tetragonal MgTi4Be2Cd2Pd9 in No. 139 / ML-r2SCAN / bulk modulus 149 GPa
β-In0.5Ga1.5O3/β-AlGaO3 on β-Al0.5Ga1.5O3(001) / an ML model of a dielectric-dependent hybrid+SOC (remark: this method failed a lab check) / hole barrier from the first layer into the second 0.31 eV
a-SiO2-B2O3-Ta2O5 (14.1 mol% B2O3 and 14.1 mol% Ta2O5, balance SiO2) / ML-r2SCAN+rVV10 (remark: a learned potential made the glass) / Young's modulus 57 GPa
monoclinic PbP2O6 in No. 14, Cr_P center / an ML model of the study of a defect (r2SCAN, against HSE06's band edges) (remark: further charges may be stable) / defect's formation energy in mid-gap, under the growth that favours it 1.16 eV
rhombohedral Ni2GaSi3 (11-20) surface in No. 160 / ML-r2SCAN / surface energy 1.49 J/m²
tetragonal ordered Mn3Ge0.5Si0.5 in No. 123 / ML-r2SCAN / plasma frequency 2.92 eV
Pd solute in hcp Co at 550 K / ML-r2SCAN / free energy of segregation to grain boundaries -0.26 eV
TiSe/SiGe(110) interface / ML-r2SCAN / interface energy 1.07 J/m²
amorphous TiO2/Al2O3-doped HfO2 (9.7 mol% TiO2 and 7.5 mol% Al2O3) / ML-r2SCAN+rVV10 (remark: a learned potential made the glass) / formation energy -3.63 eV/atom
triclinic CdInTiF6 in No. 1 / ML-r2SCAN+U / hole mass 9.6 m_e
trigonal AgScP2S6 in No. 163 / ML-r2SCAN+rVV10 / formation energy -0.78 eV per atom
trigonal Al2Te (10-10) surface in No. 164 / ML-r2SCAN+rVV10 / work function 4.17 eV